formula	theory	remark	Schottky barrier to the conduction band [eV]
YPd$_{3}$ in contact with Cd$_{2}$SeTe(001)	ML-r²SCAN with HSE06 band edges	this method failed a lab check	-0.15